Estimates, from a fitted model

Columns: ML-estimated hardness H [HV]; ML-estimated bulk modulus [gigapascals]; ML-estimated shear modulus [GPa]; ML-estimated Youngs modulus [gigapascals]; ML-estimated enthalpy of formation from the elements [eV/at.]
Ba1 Ga4 O13 Sb4 | 498 60 28.6 75 -2.00
Cu1 Eu1 O1 Te1 | 303 66 24.9 64 -1.75
CdSbS | 168 40 17.6 45.1 -0.38
Ba0.08Mn1.92CP | 957 140 96 231 -0.36
intermetallic Ce6MgV3 | 145 39 16.7 43.1 -0.02
SrZnGe (strontium zinc germanide) | 310 52 35.8 84 -0.53
intermetallic NiAl2 | 761 120 55 145 -0.47
Pd6 Sb5 Tm3 | 315 100 28.9 82 -0.89
intermetallic Hf2.43Ni2Sn0.57 | 980 150 65 178 -0.57
GdMnGe3 (gadolinium manganese germanide) | 466 90 53 131 -0.52
Co1.24Cr0.76FeGe (cobalt chromium iron germanide) | 682 190 77 204 -0.19
Cs1 K3 Se5 Tm2 | 120 28 15.9 40.3 -1.77
Li5 N2 Si1 | 554 56 45.8 109 -0.55
intermetallic Fe2Rh | 311 170 68 177 -0.11
SmInAs2 (samarium indium arsenide) (#141) | 414 74 37.2 93 -0.91
V3O4 | 1319 190 82 215 -2.52